Surrogate-model predictions

crystal  method  remark  work of separation [J/m²]
R32 Ni₃Se₂ (101̄1)/Fd3̄m ScNi₂ (100) stack  surrogate r2SCAN+rVV10  -  2.8
Pm3̄m BaZrO₃ (110)/Pm3̄m Ca₃SnO (110) stack  surrogate r2SCAN+rVV10  -  0.8
P3̄m1 La₂O₃ (0001)/Fm3̄m CdO (100) stack  surrogate r2SCAN+rVV10  -  1.1
Pm3̄m LiTl (111)/I4/mmm Ba₂ZrO₄ (001) stack  surrogate r2SCAN+rVV10  this method failed a lab check: work of separation  1.1
Pt(111) on MoO2(010) (tugarinovite structure)  surrogate r2SCAN+rVV10  this method has passed no lab check, and failed one on pairs that react  0.9
Fm-3m TaN(100) on P6/mmm NbAu2(10-11)  surrogate r2SCAN+rVV10  -  2.7
Pm3̄n W (100)/Fm3̄m PrN (100) stack  surrogate r2SCAN+rVV10  this method failed a lab check: work of separation  3.4
P6₃/mmc PdTe (101̄1)/Cmcm CaSO₄ (100) stack  surrogate r2SCAN+rVV10  this method failed a lab check: work of separation  0.3
I4/m Ti₅Te₄ (110)/I4₁/amd HfSiO₄ (110) stack  surrogate r2SCAN+rVV10  this method failed a lab check: work of separation  0.4
Fm3̄m Ni (100)/Fm3̄m K₂PdCl₆ (100) stack  surrogate r2SCAN+rVV10  this method failed a lab check: work of separation  0.7
P4₂/mnm CrO₂ (100)/P6₃mc MgTe (101̄0) stack  surrogate r2SCAN+rVV10  this method failed a lab check: work of separation  0.9
P6₃/mmc MnAs (101̄0)/Im3̄m Mo (111) stack  surrogate r2SCAN+rVV10  -  3
R3̄m PtTe (0001)/P6₃mc AlN (0001)B stack  surrogate r2SCAN+rVV10  this method failed a lab check: work of separation  0.8
P3̄m1 Ta₂C (101̄0)/Fm3̄m Co (111) stack  surrogate r2SCAN+rVV10  -  5.2
Im-3m Li(110) on P-3m1 MgBr2(0001)  surrogate r2SCAN+rVV10  this method failed a lab check: work of separation  0.3
CuPd (110) on a WO₂ (111) substrate  surrogate r2SCAN+rVV10  this method has passed no lab check, and failed one on pairs that react  1.9
P6₃/mmc Zn (101̄0)/Pnma Ni₂Si (100) stack  surrogate r2SCAN+rVV10  -  3
P4/mmm MnAl (201)/Fm3̄m Cs₂TeBr₆ (111) stack  surrogate r2SCAN+rVV10  this method failed a lab check: work of separation  0.9
Sr (111) on a Nb₂O₅ (111) substrate  surrogate r2SCAN+rVV10  this method failed a lab check: a work of adhesion's change between two substrates  1.9
Cmcm ZrGe2(021) on P4/mmm PdHg(110)  surrogate r2SCAN+rVV10  -  1.9
I4/mcm Zr2Ni(211) on Fm-3m PbTe(100)  surrogate r2SCAN+rVV10  this method failed a lab check: work of separation  2.2
Pbcn W₂C (010)/P3̄m1 Ta₂C (0001) stack  surrogate r2SCAN+rVV10  -  5.7
I4/mmm La₂BiO₂ (103)/R3m NiS (101̄1) stack  surrogate r2SCAN+rVV10  -  1.2
P-6m2 ZrTe(10-11) on Pnnm Pd2B(101)  surrogate r2SCAN+rVV10  -  2.8